These calculated values have been blurred a little, so none is exact

According to approximate HSE, Mg incorporated on the Al sublattice complexed with Zn incorporated on the Al sublattice (Mg_Al–Zn_Al) in α-Al2O3 has an E_bind for (Mg_Al-Zn_Al) (q = -1) formed from Mg_Al (q = -1) + Zn_Al (q = 0) (positive = bound) of 0.03 eV. According to approximate r²SCAN, F_i diffusion in rock-salt MgO (1+ charge state) (remark: At the highest saddle the closed shell isn't the lowest electronic state) has a three-dimensional migration energy of 2.44 eV. At the approximate r²SCAN level, Cr_i diffusion in bixbyite Sc2O3 (3+ charge state, unpaired electrons: 3) (remark: r2SCAN's barrier changed by -0.40 eV from the smaller supercell to the larger, so it may not be converged in the cell's size) shows a three-dimensional migration energy of 2.17 eV. According to approximate HSE, Mg incorporated on the Ga sublattice complexed with the Ga vacancy (Mg_Ga–V_Ga) in monoclinic Ga2O3 (remark: Mg_Ga–v_Ga(-4) may not be converged; Mg_Ga–v_Ga can rearrange into a lower defect; v_Ga can rearrange into a lower defect) has an E_bind for Fermi level at the conduction band minimum (positive = bound) of -1.14 eV. According to approximate HSE, Ca migration by the interstitial mechanism in BeO (space group P63mc) (wurtzite, charge +2) (remark: r2SCAN's barrier changed by +0.30 eV from the smaller supercell to the larger, so it may not be converged in the cell's size) has an energy barrier for migration within the (0 0 1) plane of 1.61 eV. At the approximate HSE level, Ca incorporated on the Ga sublattice complexed with Zn incorporated on the Ga sublattice (Ca_Ga–Zn_Ga) in α-GaN shows an E_bind for (Ca_Ga-Zn_Ga) (q = -1) formed from Ca_Ga (q = 0) + Zn_Ga (q = -1) (positive = bound) of 0.46 eV. According to approximate HSE, Al incorporated on the Y sublattice complexed with a H interstitial (Al_Y–H_i) in cubic Y2O3 has an E_bind for (Al_Y-H_i) (q = -1) formed from Al_Y (q = 0) + H_i (q = -1) (positive = bound) of -0.24 eV. According to approximate HSE, B incorporated on the Si sublattice complexed with B incorporated on the Si sublattice (B_Si–B_Si) in sinoite (Si2N2O) has a double acceptor level (−/2−) above E_v of 2.78 eV. At the approximate HSE level, Ge at a substitutional site complexed with Sn at a substitutional site (Ge_C–Sn_C) in C (space group Fd-3m) (remark: Ge_C–Sn_C(+1) may not be converged; Ge_C–Sn_C(0) may not be converged) shows a donor level (+/0) above E_v of 1.32 eV. According to approximate HSE, As incorporated on the Ge sublattice complexed with F incorporated on the O sublattice (As_Ge–F_O) in argutite (GeO2) has an E_bind for (As_Ge-F_O) (q = 0) formed from As_Ge (q = -1) + F_O (q = +1) (positive = bound) of 0.87 eV. According to approximate HSE, Al incorporated on the Si sublattice complexed with O incorporated on the C sublattice (Al_Si–O_C) in 4H-SiC has an E_bind for (Al_Si-O_C) (q = +1) formed from Al_Si (q = -1) + O_C (q = +2) (positive = bound) of 1.91 eV. At the approximate HSE level, Hf incorporated on the Zr sublattice complexed with Y incorporated on the Zr sublattice (Hf_Zr–Y_Zr) in m-ZrO2 shows an E_bind for (Hf_Zr-Y_Zr) (q = -1) formed from Hf_Zr (q = 0) + Y_Zr (q = -1) (positive = bound) of -0.26 eV. According to approximate HSE, C incorporated on the O sublattice complexed with Zr incorporated on the In sublattice (C_O–Zr_In) in bixbyite In2O3 (space group Ia-3) (remark: the host may rearrange around C_O–Zr_In(+5); C_O–Zr_In(+5) may not be converged; C_O–Zr_In(+2) has rearranged away from the named sites) has a transition level (5+/2+) above E_v of 1.84 eV. According to approximate HSE, B on Ga's site next to C on As's site in zinc-blende GaAs (space group F-43m) has an E_bind for (B_Ga-C_As) (q = -1) formed from B_Ga (q = 0) + C_As (q = -1) (positive = bound) of -0.07 eV. At the approximate HSE level, P at a substitutional site complexed with Sb at a substitutional site (P_Si–Sb_Si) in c-Si shows a donor level (+/0) above E_v of 0.27 eV. According to approximate HSE, Al incorporated on the Zn sublattice complexed with N incorporated on the O sublattice (Al_Zn–N_O) in InGaZnO4 (space group P2/m) (alloy with ordered site occupancy) has an E_bind for Fermi level at the conduction band minimum (positive = bound) of 0.73 eV. At the approximate HSE level, Al on Ti's site next to Mg on Ti's site in rutile TiO2 (space group P42/mnm) (remark: sensitive to the host's soft mode) shows a transition level (0/3−) above E_v of 0.85 eV. According to approximate HSE, S incorporated on the O sublattice complexed with Sr incorporated on the Hf sublattice (S_O–Sr_Hf) in monoclinic HfO2 has a transition level (0/2−) above E_v of 2.46 eV. At the approximate r²SCAN level, He_i diffusion in bulk 2H-MoS2 (neutral charge state) shows an energy barrier for migration within the (0 0 1) plane of 1.16 eV. At the approximate HSE level, F_i diffusion in zircon-type HfSiO4 (1+ charge state) shows a migration barrier along [1 0 0] of 2.24 eV. At the approximate HSE level, S incorporated on the N sublattice (S_N) in wurtzite AlN (space group P63mc) (remark: at or just beyond a band edge in HSE06) shows an acceptor ionization energy (0/−) of 5.61 eV. According to approximate HSE, Li_i diffusion in zinc-blende GaSb (1+ charge state) has a three-dimensional migration energy of 0.12 eV. At the approximate HSE level, N incorporated on the O sublattice (N_O) in zircon (ZrSiO4) shows a donor level (+/0) above E_v of 1.83 eV. At the approximate r²SCAN level, O migration by the interstitial mechanism in TiC (space group Fm-3m) (rock-salt) shows a three-dimensional migration energy of 4.47 eV. According to approximate HSE, the Si vacancy complexed with a Li interstitial (V_Si–Li_i) in low quartz (SiO2) (remark: the atom fills the vacancy; v_Si–Li_i(-3) may not be converged; v_Si(-4) may not be converged) has an E_bind for (V_Si-Li_i) (q = -3) formed from V_Si (q = -4) + Li_i (q = +1) (positive = bound) of 6.01 eV. At the approximate HSE level, La incorporated on the Ca sublattice complexed with a native F interstitial (La_Ca–F_i) in fluorite CaF2 shows a donor level (+/0) above E_v of 1.14 eV. At the approximate r²SCAN level, Sn_i diffusion in wurtzite ZnO (2+ charge state) shows an energy barrier for migration within the (0 0 1) plane of 0.75 eV. According to approximate HSE, In-vacancy-assisted migration of In-site Sc in zinc-blende InP (3- charge state) has a three-dimensional migration energy of 1.35 eV. According to approximate HSE, N on O's site next to Ta on Hf's site in HfZrO4 (space group Pc) (an ordered alloy) has an E_bind for (N_O-Ta_Hf) (q = -1) formed from N_O (q = -1) + Ta_Hf (q = 0) (positive = bound) of -0.28 eV. According to approximate HSE, C incorporated on the N sublattice complexed with O incorporated on the N sublattice (C_N–O_N) in h-BN (space group P63/mmc) has an E_bind for neutral pair from neutral constituents (positive = bound) of 3.57 eV.